a-Se₇₆P₁₉La₅; ML-r2SCAN with HSE06's shift (remark: a learned potential made the glass; this method failed a lab check); estimated optical band gap Eg from the Tauc plot 1.6 eV
Ag₄ZnGe₂S₇ (Cc), interchange of one Ag atom and one Zn atom, charge: 0; ML-r²SCAN; ΔE for site exchange of a nearby atom pair 0.2 eV
Fe₄(AsO₄)₃(OH)₃ (C2/c); ML-r2SCAN+U; electron effective mass 20 mₑ
Li₅Mn₁₀In₁₈Ga₃ (I4/mmm); ML-r²SCAN; formation enthalpy -0.1 eV per atom